formula	space group	system	functional	remark	ionization potential [eV]
Ba4Zr3O10	I4/mmm	(1 0 0) slab, from the bulk band edges	ML-HSE06 hybrid DFT	-	5.28
Zr2O2SeS	P2_1	(0 0 1) slab, from the bulk band edges	ML-HSE06 hybrid DFT	-	7.44
BaMg3O8	P2_1/m	(0 0 1) slab, from the bulk band edges	ML-HSE06 hybrid DFT	-	5.47
GaAl3O6	R-3	(02-21) slab, from the bulk band edges	ML-HSE06 hybrid DFT	-	8.27
MgGeN2	I-42d	(1 0 1) slab, from the bulk band edges	ML-r2SCAN meta-GGA	-	5.12
C11H8O4	P-1	(1 0 0) slab, from the bulk band edges	ML-r2SCAN+rVV10	-	5.58
PbSiO4	F-43m	(1 1 0) slab, from the bulk band edges	ML-HSE06 hybrid DFT	-	9.59
TiPbO3	Pnma	(0 0 1) slab, from the bulk band edges	ML-HSE06 hybrid DFT	-	5.61
SrPb2O3	Pcca	(0 1 0) slab, from the bulk band edges	ML-HSE06 hybrid DFT	-	5.46
InNbWO6	Ima2	(2 3 1) slab, from the bulk band edges	ML-r2SCAN+U	-	6.69
Ga2GeSe4	Cccm	(1 1 0) slab, from the bulk band edges	ML-r2SCAN+rVV10	-	5.64
Ca2FeO3I	P4/nmm	(0 0 1) slab, from the bulk band edges	ML-r2SCAN+U	-	6.48
Rb2TeCl6	C2/m	(0 1 2) slab, from the bulk band edges	ML-HSE06 hybrid DFT	-	6.87
Ba3SiS5	Pnma	(0 0 1) slab, from the bulk band edges	ML-r2SCAN+rVV10	-	3.85
BaYAgSe2S	Cmcm	(0 0 1) slab, from the bulk band edges	ML-r2SCAN+rVV10	-	4.61
Sr4Mg3Ni3S4O6	I4mm	(1 0 3) slab, from the bulk band edges	ML-r2SCAN meta-GGA	-	4.07
Ce2N2S	P-3m1	(01-11) slab, from the bulk band edges	ML-r2SCAN meta-GGA	-	5.05
TlDyAs4O12	C2/c	(1 0 0) slab, from the bulk band edges	ML-HSE06 hybrid DFT	4f levels left out	8.06
CsK2Zn2Cd2InS7	P2_1/c	(0 1 1) slab, from the bulk band edges	ML-HSE06 hybrid DFT	-	5.42
K4GeO4	P-1	(023) surface, from the bulk band edges	ML-HSE06 hybrid DFT	-	4.23
CsNb3O6	R-3	(14-50) surface, from the bulk band edges	ML-HSE06 hybrid DFT	-	3.59
MgSbAsO6	P-31c	(10-12) surface, from the bulk band edges	ML-r2SCAN meta-GGA	-	8.39
SrGaAlSe4	P4/nbm	(1 1 2) slab, from the bulk band edges	ML-HSE06 hybrid DFT	-	6.48
SnSe2	P4_12_12	(1 0 0) slab, from the bulk band edges	ML-r2SCAN meta-GGA	-	6.09
PtGe2F6	P2_1/c	(0 1 0) slab, from the bulk band edges	ML-r2SCAN+U	-	7.22
Ag3GaS3	P2_1/c	(1 0 -2) slab, from the bulk band edges	ML-HSE06 hybrid DFT	-	6.12
Ba2AlNbO6	P-3m1	(01-13) surface, from the bulk band edges	ML-HSE06 hybrid DFT	-	6.69
CaZr4(AsO4)6	R-3	(01-12) slab, from the bulk band edges	ML-r2SCAN meta-GGA	-	8.22
Sr2TiWO5	Cmc2_1	(0 1 0) slab, from the bulk band edges	ML-HSE06 hybrid DFT	-	3.54
GaAs3O9	P2_1/c	(0 1 0) slab, from the bulk band edges	ML-r2SCAN meta-GGA	-	9.93
GaTiF5	C2/c	(110) surface, from the bulk band edges	ML-r2SCAN meta-GGA	-	7.08
MgZnF4	P-1	(111) surface, from the bulk band edges	ML-HSE06 hybrid DFT	-	10.18